Read every value below as a machine-learned estimate of what the stated method would give, not as a calculation or measurement. Some random noise has been added.

Checked the surrogate DFT (r2SCAN) energy of segregation (dopant at the optimal interface site minus dopant in the semiconductor) for Zn at an interstitial site at an interface site in the PdCu3 (relaxed from COD 5910109)/silicon(110) stack (remark: an idealized interface) and got -1.7 eV.
Question: For the vanadium interstitial at the yttrium dihydride/silicon(001) interface (remark: an idealized interface), what is the segregation energy (negative when the best interface site is more stable than a site inside the semiconductor) in surrogate DFT (r2SCAN)? Answer: -0.3 eV.
Going by surrogate DFT (r2SCAN), the segregation energy per dopant atom for the B interstitial at the interface of vanadium disilicide on germanium(111) (remark: an idealized interface) should be about -3.89 eV.
Surrogate DFT (r2SCAN) interface segregation energy (referenced to the dopant inside the semiconductor, negative if the best interface site attracts it) for substitutional Sb at the interface of aluminum on silicon(111) (remark: an idealized interface): -0.73 eV.
According to surrogate DFT (r2SCAN), the interfacial segregation energy for a substitutional N atom at the plane of contact between cadmium and silicon(001) (remark: an idealized interface) equals -1.7 eV.
The value we adopt for the surrogate DFT (r2SCAN) interface segregation energy (referenced to the dopant inside the semiconductor, negative if the best interface site attracts it) of an interstitial Ru atom located at the silicon(001)/HfGe boundary (remark: an idealized interface) is -1.71 eV.
Estimated interface segregation energy for chromium on SiGe(110) with substitutional Te on the Si site at the interface (remark: an idealized interface) (surrogate DFT (r2SCAN)): -1.71 eV.
The entry for one Ni atom in an interstitial position at the boundary between silicon(110) and a film of TaNi2Ga (relaxed from COD 1522471) (remark: an idealized interface) records the surrogate DFT (r2SCAN) bulk-to-interface transfer energy (dopant energy at the best interface site minus that in the semiconductor) as about -1.03 eV.
The minimum segregation energy (interface minus semiconductor interior, at the most favourable site) that surrogate DFT (r2SCAN) assigns to substitutional Sn on the Si site at the interface of silicon(110) with an overlayer of osmium (remark: an idealized interface) is about 0.26 eV.
